According to ML-r²SCAN+rVV10, a (101̄8) slab of hexagonal Sc₄GeZrN₄ [P6₃/mmc, No. 194] has a work function of 3.17 eV.
According to ML-DFT-r2SCAN, the (11-2) surface of Ti7Zn5 [C2/m] has a work function of 4.23 eV.
According to ML-DFT-r2SCAN, a (013) slab of orthorhombic Sr₂VNi₂Pt [Pmmm, No. 47] has a work function of 2.93 eV.
According to ML-DFT-r2SCAN, a (011̄3) slab of trigonal Au₅Al₆ [P3̄m1, No. 164] has a work function of 4.52 eV.
According to ML-DFT-PBEsol, a (103) slab of tetragonal Ce₂Al₄Ni₃Ge₄ [I4/mmm, No. 139] has a work function of 4.02 eV.
At the ML-DFT-PBEsol level, a (210) slab of cubic Ti₆Al₂P [Fm3̄, No. 202] shows a work function of 3.95 eV.
At the ML-DFT-r2SCAN level, the (012) surface of LuYFe2C2 [Pmmm] shows a work function of 3.22 eV.
According to ML-DFT-r2SCAN, a (112̄3) slab of rhombohedral TiTa₄Re₄Co [R3̄m, No. 166] has a work function of 4.22 eV.